Surrogate-model predictions for materials that may not exist (not calculations):

Q: What does ML-r2SCAN give for the monoclinic Cs3NaTc2O8 (31-1) surface (space group C2/m)?
A: The surface energy is 0.24 J/m².

Q: What does ML-r2SCAN give for the (110) surface of Y10Al2Fe4Cu3Au6 (space group I4/mcm)?
A: The work function is 3.36 eV.

Task: estimate the ML-r²SCAN with HSE06 band edges result for substitutional palladium on the zinc site in monoclinic Bi6ZnO7(PO4)2 (space group C2) (at the allowed chemical potentials that minimize its formation energy) (remark: further charges may be stable).
Answer: formation energy with Fermi level in mid gap 0.59 eV

Q: What does ML-r2SCAN give for glassy LaBOxNy (La:B = 62:38, O:N = 18:82) (remark: a learned potential made the glass)?
A: The static dielectric constant is 22.7.

Task: estimate the ML-r²SCAN+rVV10 with HSE06 band edges result for monolayer GaSe on CuZn(110) (remark: this method failed a lab check).
Answer: electron barrier 0.97 eV

Task: estimate the ML-HSE06 result for rhombohedral Rb2Sn(IO3)6 (space group R-3).
Answer: estimated band gap 4.58 eV

Q: What does ML-r²SCAN with HSE06 band edges give for the VNi2/α-Ga2O3(11-20) interface (remark: this method failed a lab check)?
A: The electron barrier is 0.51 eV.

Task: estimate the ML-r2SCAN result for monoclinic BeSnAu4F16 (space group P21).
Answer: electronic permittivity 2.90

Task: estimate the ML-r²SCAN+rVV10 result for SrHfN2 (space group P4/nmm).
Answer: electron effective mass 0.39 electron masses

Q: What does ML-r²SCAN+rVV10 with HSE06 band edges give for Au(001) on top of ilmenite-type MgTiO3(10−14)?
A: The electron barrier is 1.67 eV.

Q: What does ML-r²SCAN+rVV10 give for MnSnSeI2 (space group R-3m)?
A: The hole mass is 0.68 m_e.

Task: estimate the ML model of the study of a defect (r²SCAN, against HSE06's band edges) result for substitutional niobium on the tin site in trigonal Sn3N4 (space group P31c) (remark: further charges may be stable).
Answer: defect's formation energy in mid-gap, under the growth that favours it 0.04 eV

Q: What does ML-r2SCAN give for monoclinic Na5LiGe2O7 (space group P21/c)?
A: The formation energy is -1.95 eV per atom.

Task: estimate the ML-r²SCAN+rVV10 with HSE06 band edges result for Ca(111) on top of rock salt-type SrO(110).
Answer: electron barrier 0.56 eV

Task: estimate the ML-r2SCAN result for glassy Al0.69Mg0.2Ga0.11O1.4 (remark: a learned potential made the glass).
Answer: static dielectric constant 9.0

Q: What does ML-r2SCAN give for the interface between crystalline Nb3MnN4 and a-HfO2, with 7 O/nm² at the interface (remark: a learned potential made the glass; this method failed a lab check)?
A: The effective work function is 5.19 eV.

Q: What does ML-r²SCAN+rVV10 give for the monoclinic Mo(N3)Cl4 (11-1) surface (space group P21/c)?
A: The surface energy is 0.12 J/m².

Q: What does ML-r2SCAN give for a neutral missing tellurium atom in trigonal Rh2(TeO3)3 (space group P-3c1) (Te-rich chemical potentials)?
A: The formation energy is 3.35 eV.

Q: What does ML-r²SCAN with HSE06 band edges give for substitutional lithium on the cadmium site in monoclinic Ag2CdSiSe2S2 (space group C2) (remark: further charges may be stable)?
A: The transition level above valence band (0/-1) is 0.12 eV.

Task: estimate the ML model of a learned potential result for glassy Si0.96Sr0.04O1.96.
Answer: density 2.28 g/cm³

Q: What does ML-r²SCAN+rVV10 give for two-layer LaSe3 (remark: this method failed a lab check)?
A: The work of separation is 0.343 J/m².

Task: estimate the ML-r²SCAN with HSE06 band edges result for the LaPd5/Si(001) interface, with interfacial Ge (remark: this method failed a lab check).
Answer: electron barrier 0.56 eV

Task: estimate the ML-r²SCAN+rVV10 with HSE06 band edges result for substitutional selenium on the tellurium site in orthorhombic KNaTe (space group Pnma) (at the allowed chemical potentials that minimize its formation energy) (remark: further charges may be stable).
Answer: formation energy with Fermi level in mid gap 0.06 eV

Q: What does ML-r²SCAN+rVV10 give for RbLaS2(10-14) on monoclinic Ga2O3(100) (remark: this method failed a lab check)?
A: The work of separation is 0.61 J/m².

Q: What does ML-r²SCAN+rVV10 give for a neutral missing selenium atom in monoclinic Ti(SeO4)2 (space group C2/c) (Se-rich chemical potentials)?
A: The formation energy is 5.50 eV.

Q: What does ML-r²SCAN and r²SCAN+rVV10 give for orthorhombic CdZn4Te4Se (space group Imm2)?
A: The electronic permittivity is 7.55.

Task: estimate the ML-r²SCAN+rVV10 result for amorphous Ge15Se49S36 (remark: a learned potential made the glass).
Answer: density 3.43 g/cm³

Q: What does ML-r2SCAN give for the interface between crystalline Al3Mo and a-Al2O3 (remark: a learned potential made the glass; this method failed a lab check)?
A: The effective work function is 3.78 eV.

Task: estimate the ML-r2SCAN result for amorphous As74Ta17Y9 oxide (remark: a learned potential made the glass).
Answer: formation energy -2.20 eV/atom

Task: estimate the ML-r²SCAN+rVV10 with HSE06 band edges result for Sr2NBr(0001) deposited on CaCN2(01-12).
Answer: valence offset (film less substrate) -0.29 eV

Q: What does ML-HSE06 give for substitutional copper on the lanthanum site in tetragonal BaLa2ZnO5 (space group P4/mbm) (remark: further charges may be stable)?
A: The transition level above valence band (0/-1) is 0.86 eV.

Q: What does ML-r2SCAN give for Ca8TeSe7 (space group F-43m)?
A: The mean linear thermal expansion at 300 K is 6.5 ppm/K.